Estimates, from a fitted model

ML-estimated total thermal conductivity [W/(cm K)]:
NaAs4Pd2F25 is 0.0151
bismuth antimonide is 0.105
NaGeAs is 0.0278
Te0.1Yb0.9Mg2Bi2 is 0.0220
In2Te2Se (R-3m) is 0.0088
Cd0.91Be0.09Se is 0.0283
Li2CdSi is 0.0245
LuO (Fm-3m) is 0.277